ML-DFT-HSE06 predicts that orthorhombic PaLiGeS<sub>4</sub> in Imma, #74 has an estimated electronic band gap of 1.75 eV.
ML-r2SCAN+rVV10 predicts that 1L Bi<sub>2</sub>Te<sub>3</sub> supported on Ca<sub>2</sub>N has an unrelaxed separation energy per unit area of 2.00 J/m².
ML-r2SCAN+rVV10 with HSE06 band edges gives 1L phosphorene supported on ZrSiSe (remark: this method failed a lab check) an n-type Schottky barrier of 0.95 eV.
ML-DFT-r2SCAN gives tetragonal InRh<sub>2</sub>NiC in P4/mmm, #123 a shear modulus of 76 GPa.
ML-r2SCAN+rVV10 gives orthorhombic CaTlCl<sub>3</sub> in Pnma, #62 an electron effective mass m* of 0.83 m0.
ML-DFT-r2SCAN predicts that tetragonal V<sub>3</sub>Se<sub>2</sub> in I4/mmm, #139 has a Drude plasma frequency calculated with r2SCAN of 2.85 eV.
ML-DFT-r2SCAN predicts that Co<sub>59</sub>Zr<sub>15</sub>Y<sub>13</sub>Fe<sub>13</sub> amorphous alloy (remark: a learned potential made the glass) has an energy of formation from the elements of -0.02 eV per atom.
ML-r2SCAN+rVV10 gives monolayer Sb2Te3 on Ta(110) an unrelaxed separation energy per unit area of 4.02 J/m².
ML-DFT-r2SCAN gives crystalline Nb3YN4 on amorphous HfO2 (remark: a learned potential made the glass; this method failed a lab check) an effective work function (EWF) of 3.52 eV.
ML-DFT-r2SCAN predicts that orthorhombic Ga<sub>2</sub>Cr<sub>3</sub>V<sub>3</sub> in Pmm2, #25 has a Drude plasma energy ħΩ_p of 2.39 eV.
ML-r2SCAN+rVV10 predicts that amorphous 58.7Bi<sub>2</sub>O<sub>3</sub>-27WO<sub>3</sub>-14.3PbO (mol%) (remark: a learned potential made the glass) has an energy of formation from the elements of -1.55 eV per atom.
ML-r2SCAN+rVV10 gives cubic MoCu<sub>3</sub>Te<sub>4</sub> in P-43m, #215 a ΔE<sub>f</sub> of -0.09 eV per atom.
ML-DFT-r2SCAN gives largely disordered Co<sub>3</sub>Zn in contact with a-Al<sub>2</sub>O<sub>3</sub>, with 2 O/nm² at the interface (remark: a learned potential made the glass) an unrelaxed interfacial separation energy per unit area of 1.80 J/m².
ML-r2SCAN+U gives LaY3Si4O14 in P-1 a hole effective mass of 8.2 m0.
ML-r2SCAN with HSE06 band edges predicts that Li on Ca's site in CaSeO4 in Cmcm (remark: further charges may be stable) has an acceptor level (-1/0) above E<sub>v</sub> of 1.74 eV.
ML-DFT-r2SCAN gives orthorhombic Nb<sub>4</sub>Ti<sub>5</sub>Al<sub>2</sub>Li<sub>4</sub>O<sub>25</sub> in Cmc2<sub>1</sub>, #36 a high-frequency relative permittivity of 4.61.